We used a machine-learned model to estimate what the named method would give for every value below; these are not calculations or measurements. Some random noise has been added.

What does ML-estimated HSE06 give for the complex binding energy (sum of the two neutral formation energies minus that of the neutral pair) of Si (Fd-3m) with the F interstitial sitting right next to a substitutional Zn atom? about 1.6 eV.
With exchange and correlation described by ML-estimated HSE06, the defect-defect binding energy for one Bi atom in place of a host Ge atom immediately neighbouring a single Pt atom replacing Si in SiGe, ordered as zinc blende (the real alloy is random) (remark: all defects neutral) is 1.6 eV.
ML-estimated HSE06 puts the total vacancy-dopant binding energy for a complex of one vacancy and two Ge and one Se on adjoining lattice sites in Si (Fd-3m) (remark: all defects neutral) at 3.4 eV.
The predicted defect binding energy (pair and separate parts all uncharged, positive means bound) for an extra Zn atom between lattice sites adjacent to a single Co atom replacing Si in SiGe, using ML-estimated HSE06, is about 2.7 eV.
The ML-estimated HSE06 prediction for the interstitial detachment energy (cost of moving the added interstitial far from the cluster, all species neutral) of the complex formed when the Cu interstitial joins a monovacancy with one Sb substituted in its first shell in Ge (Fd-3m) is 3.4 eV.
Modelling the vacancy-centred Sn2Sb2V cluster in germanium (remark: all defects neutral) with ML-estimated HSE06, one finds that the total vacancy-dopant binding energy is 4.02 eV.
For a system consisting of a cluster of one Zn and two In substituted next to a vacancy in Ge (remark: all defects neutral), the ML-estimated HSE06 total vacancy-dopant binding energy is 3.4 eV.
The ML-estimated HSE06 value of the pair dissociation energy (energy needed to split the neutral pair into isolated neutral defects) for silicon with a single Ba atom replacing Si sitting right next to one B atom in place of a host Si atom is about 1.1 eV.
Checked the ML-estimated HSE06 pair binding energy (neutral charge states, negative if unbound) for a pair of adjacent defects in SiGe, ordered as zinc blende (the real alloy is random) comprising Ta at an interstitial site and Ba substituting for Si and got 2.50 eV.
ML-estimated HSE06 predicts the complex binding energy (sum of the two neutral formation energies minus that of the neutral pair) for silicon containing the Al-on-Si substitution and the Ni_i defect as nearest neighbours to be 1.2 eV.
